Task: estimate the ML-r2SCAN meta-GGA result for Ca8Y3Rh2 (Cmmm).
Answer: reflectivity at 650 nm 62.2 %

Q: What does ML-r2SCAN meta-GGA give for Zr2Rh2Sn (P42/mnm)?
A: The unscreened free-carrier plasma energy ħω_p is 2.93 eV.